Li6Cr3Te7HSe4 has an ML-estimated refractive index of 3.12 at room temperature.

CdClF has an ML-estimated refractive index of 1.76 at room temperature.

Sc3HfH9O11 has an ML-estimated refractive index of 1.80 at room temperature.

Sn2PIO4 has an ML-estimated refractive index of 2.13 at room temperature.